1. Ta3Cd on amorphous ZrO2: ML-r²SCAN (remark: a learned potential made the glass) W_sep (unrelaxed) 1.80 J m-2